Output of a DFT surrogate for known or invented materials (not simulated directly):

We ran ML-r²SCAN on orthorhombic CaB₂C₂ [Pnnm] and found that its predicted a_V (lowest direct gap) is 0.87 eV.
When P-3m1 CaO2H2(0001) on I-43d Bi4Ge3O12(100) is calculated with ML-r2SCAN+rVV10, the shortest interfacial contact distance is 1.68 Å.
When trigonal CaZrTeO₆ [P3̄1c] is calculated with ML-r2SCAN shifted to the HSE06 gap, the Abbe number is 41.5.
We ran ML-r2SCAN+rVV10 on monoclinic C₇H₅O₂N [P2₁] and found that its Poisson coefficient is 0.313.